According to ML-r2SCAN+rVV10, S₁₄H₁₀CuSe₆O₄ [Cc, #9] has a Poisson ratio of 0.297.
At the ML-r2SCAN+U and HSE06 level, Cr₄BiB₃S₃O₉ [Pnma, #62] shows a reflectance below the gap of 0.152.
At the ML-r2SCAN+rVV10 level, TlIn₄PdCl₇ [P4/nnc, #126] shows a hole mass (in the ab plane) of 1.09 m_e.
At the ML-r2SCAN level, K₂AsMnO₄(PO₄) [P2₁, #4] shows a Debye temperature of the mean phonon frequency of 802 K.